Q: What does ML-r²SCAN give for Ba1 Cl4 Sn1 (space group P6₅22)?
A: The effective mass of electrons is 1.0 m₀.

Task: estimate the ML-r2SCAN+U result for Ni1 O4 Zn3 (space group Pm3̄m).
Answer: effective mass of electrons 0.26 m₀

Q: What does ML-r²SCAN give for As2 O13 Zr4 (space group C2)?
A: The effective mass of electrons is 1.7 m₀.

Q: What does ML-r2SCAN+U give for Mo1 O4 Zr1 (space group I4₁/amd)?
A: The effective mass of electrons is 1.2 m₀.

Task: estimate the ML-r2SCAN+U result for Sr4CrFe2F14 (space group P21/c).
Answer: effective mass of electrons 20 m₀

Q: What does ML-r²SCAN give for Au1 N1 O1 S1 (space group Pnnm)?
A: The effective mass of electrons is 0.7 m₀.

Q: What does ML-r²SCAN give for Mg2LaTaO6 (space group I41/acd)?
A: The effective mass of electrons is 2.0 m₀.

Q: What does ML-r²SCAN give for Cs3 N1 O4 (space group Pnma)?
A: The effective mass of electrons is 0.6 m₀.

Q: What does ML-r2SCAN+rVV10 give for O12H12Se2GaAs (space group P21)?
A: The effective mass of electrons is 2.4 m₀.

Task: estimate the ML-r²SCAN result for Cs1 H1 O3 Te1 (space group P1̄).
Answer: effective mass of electrons 1.3 m₀

Task: estimate the ML-r2SCAN+U result for Fe2 Mn3 Ni1 O24 P6 (space group P1).
Answer: effective mass of electrons 1.8 m₀

Q: What does ML-r2SCAN+rVV10 give for N1 P1 Sr3 (space group Pnma)?
A: The effective mass of electrons is 0.4 m₀.